Machine-learning estimates, not calculations

| compound | system | theory | remark | result |
|---|---|---|---|---|
| monoclinic HfO2 | I_{O}-P_{Hf} pair | ML-predicted DFT-HSE06 | shallow levels aren't counted | transition level below conduction band (+4/+2) 4.74 eV |
| GaN | Y_{Ga}-H_{i} pair | ML-predicted DFT-HSE06 | shallow levels aren't counted | transition level below conduction band (+1/-1) 0.37 eV |